Machine-learning estimates, not calculations

Calculations on Pmmn Cu3Sn(001) on P42/mnm MgH2(101) with estimated r2SCAN+rVV10 (remark: this method failed a lab check: work of separation) yield an interfacial work of separation of 0.9 J/m^2.
With estimated r2SCAN+rVV10, we obtain for hexagonal ZrNi<sub>3</sub>(10-10) on an orthorhombic diniobium carbide (100) substrate an interfacial work of separation of 3.8 J/m^2.
Calculations on Im-3m Cs(100) on Fm-3m HfC(100) with estimated r2SCAN+rVV10 yield an interfacial work of separation of 0.5 J/m^2.
Calculations on tetragonal dimolybdenum boride (101) on a tetragonal Pd<sub>4</sub>Se(110) substrate with estimated r2SCAN+rVV10 yield an interfacial work of separation of 4.7 J/m^2.
Calculations on C2/c Cu6Sn5(001) on Fm-3m CoSi2(110) with estimated r2SCAN+rVV10 yield an interfacial work of separation of 2.4 J/m^2.
Calculations on Fd-3m ZrW2(110) on P42/mnm RuO2(100) with estimated r2SCAN+rVV10 yield an interfacial work of separation of 6.1 J/m^2.
With estimated r2SCAN+rVV10, we obtain for cubic PrMg<sub>2</sub>(110) on a cubic cesium bromide (110) substrate (remark: this method failed a lab check: work of separation) an interfacial work of separation of 0.5 J/m^2.
Calculations on cubic potassium auride oxide (110) on a hexagonal lithium peroxide (11-20) substrate with estimated r2SCAN+rVV10 yield an interfacial work of separation of 1.3 J/m^2.